crystal & symmetry & system & theory & remark & result \\
\hline
Zr16Os3N11 & R-3m & (11-23)-oriented surface & ML-DFT (r2SCAN) & - & E_vac − E_F 3.31 eV \\
glassy Al20.2Ge16.5O63.3 & - & - & ML-r2SCAN+rVV10 & a learned potential made the glass & mass density 3.82 g/cm³ \\
Cs2ZnZrS4 & Fddd & - & ML-r2SCAN+rVV10 & - & predicted electronic band gap 3.32 eV \\
BaTe3 & P21/m & (001)-oriented surface & ML-r2SCAN+rVV10 & - & surface formation energy 0.31 J/m2 \\